Values estimated by a neural network for known or invented materials (not first-principles results)

## Mg<sub>4</sub>RbSb<sub>3</sub> [#123]
ML-r2SCAN+rVV10 results
mean electron effective mass: 0.35 m_e

## BiAlSeCl4 [I-4]
ML-r2SCAN+rVV10 results
mean electron effective mass: 2.8 m_e

## BiFr<sub>2</sub>Cl<sub>5</sub> [#96]
ML-r2SCAN+rVV10 results
mean electron effective mass: 1.00 m_e

## AlGa<sub>15</sub>Ca<sub>8</sub>O<sub>32</sub> [#6]
ML-DFT (r2SCAN) results
mean electron effective mass: 0.36 m_e

## Ti<sub>3</sub>Sb<sub>2</sub>ClO<sub>2</sub>F<sub>13</sub> [#1]
ML-r2SCAN+rVV10 results
mean electron effective mass: 16.7 m_e

## FeMnSi<sub>4</sub>B<sub>24</sub> [#12]
ML-DFT (r2SCAN) results
mean electron effective mass: 1.18 m_e

## Co<sub>7</sub>S<sub>6</sub>O<sub>18</sub>Cl<sub>2</sub> [#148]
ML-r2SCAN+U results
mean electron effective mass: 26.2 m_e

## Ra3Zr2RuO9 [R3m]
ML-r2SCAN+U results
mean electron effective mass: 6.0 m_e

## BaSn4Te5 [Immm]
ML-r2SCAN+rVV10 results
mean electron effective mass: 0.180 m_e

## In<sub>2</sub>ClF [#26]
ML-r2SCAN+rVV10 results
mean electron effective mass: 0.41 m_e

## ZnNi<sub>2</sub>O<sub>3</sub> [#139]
ML-r2SCAN, without spin-orbit coupling, over all directions results
mean electron effective mass: 0.33 m_e

## Cs2CaEuSb2 [Pbcm]
ML-r2SCAN+rVV10 results
mean electron effective mass: 0.56 m_e

## CoAgF<sub>4</sub> [#14]
ML-r2SCAN+U results
mean electron effective mass: 10.4 m_e

## Sn<sub>9</sub>PtK<sub>4</sub> [#107]
ML-r2SCAN+rVV10 results
mean electron effective mass: 0.59 m_e

## W<sub>2</sub>FeMn<sub>4</sub>NaO<sub>12</sub> [#8]
ML-r2SCAN+U results
mean electron effective mass: 5.9 m_e

## Y<sub>2</sub>NBr<sub>2</sub>Cl [#12]
ML-r2SCAN+rVV10 results
mean electron effective mass: 1.27 m_e

## MnRb<sub>2</sub>Te<sub>2</sub> [#72]
ML-r2SCAN+rVV10 results
mean electron effective mass: 1.96 m_e

## Sr<sub>3</sub>CO<sub>5</sub> [#160]
ML-DFT (r2SCAN) results
mean electron effective mass: 0.60 m_e

## H<sub>22</sub>C<sub>19</sub>N<sub>6</sub>O<sub>10</sub> [#2]
ML-DFT (r2SCAN) results
mean electron effective mass: 11.9 m_e

## MnAu<sub>2</sub>(CSc)<sub>8</sub>·8H<sub>2</sub>O [#2]
ML-r2SCAN+rVV10 results
mean electron effective mass: 2.70 m_e

## C18H19TaO [Fmm2]
ML-r2SCAN+rVV10 results
mean electron effective mass: 6.7 m_e

## CrLaSeO<sub>6</sub> [#143]
ML-DFT (r2SCAN) results
mean electron effective mass: 2.02 m_e

## Dy<sub>2</sub>SiI<sub>2</sub> [#166]
ML-r2SCAN, without spin-orbit coupling results
mean electron effective mass: 0.35 m_e

## AsTe<sub>2</sub> [#4]
ML-r2SCAN+rVV10 results
mean electron effective mass: 0.35 m_e

## AuHgTaO<sub>6</sub> [#2]
ML-r2SCAN+rVV10 results
mean electron effective mass: 1.32 m_e

## TaHfLuN<sub>4</sub> [#62]
ML-DFT (r2SCAN) results
mean electron effective mass: 0.52 m_e

## PtZr<sub>4</sub>P<sub>6</sub>O<sub>24</sub> [#148]
ML-r2SCAN+U results
mean electron effective mass: 17.6 m_e

## Pb<sub>3</sub>Na<sub>2</sub>I<sub>8</sub> [#12]
ML-r2SCAN+rVV10 results
mean electron effective mass: 0.51 m_e

## Cu<sub>2</sub>YHgRaTlO<sub>7</sub> [#6]
ML-DFT (r2SCAN) results
mean electron effective mass: 0.79 m_e

## SnNi<sub>2</sub>O<sub>4</sub> [#227]
ML-r2SCAN+U results
mean electron effective mass: 0.30 m_e

## MnLaBaAsO<sub>7</sub> [#1]
ML-r2SCAN+U results
mean electron effective mass: 3.2 m_e

## HgPb<sub>2</sub>O<sub>2</sub>Br<sub>2</sub> [#12]
ML-r2SCAN+rVV10 results
mean electron effective mass: 0.48 m_e